# Neural-network predictions for real and hypothetical materials (not first-principles results)

With ML-DFT-PBEsol, we obtain for monoclinic niobium(V) oxynitride (P2₁/m, No. 11) an estimated energy gap of 1.38 eV.
With ML-DFT-r2SCAN, we obtain for triclinic Cs₉NbPOs₃O₂₃ (P-1, No. 2) a static εr of 8.1.
With ML-DFT-r2SCAN, we obtain for zircon-type holmium(III) arsenate an electron effective mass m* of 0.47 m_e.
With ML-r2SCAN+rVV10, we obtain for tetragonal SmSn₂Sb (P4/mmm, No. 123) a shear elastic modulus of 20.4 GPa.
With ML-r2SCAN+rVV10 with HSE06 band edges, we obtain for a Ba-on-Be antisite in monoclinic Be₂BaTe₃ (Cc, No. 9) (Δμ at the growth limit of lowest defect ΔHf) (remark: further charges may be stable) a formation energy with the Fermi level at midgap of 2.34 eV.
Calculations on an orthorhombic InUSe₆(001) slab (Amm2, No. 38) with ML-r2SCAN+D4 yield a surface energy of 0.11 J/m2.
Calculations on a NiAl(110)/RuO₂(101) stack with ML-r2SCAN+rVV10 (remark: this method failed a lab check) yield a work of separation W_sep of 2.74 J/m2.
Calculations on chalcopyrite-type BeSiP₂ with ML-LAK yield an estimated energy gap of 1.78 eV.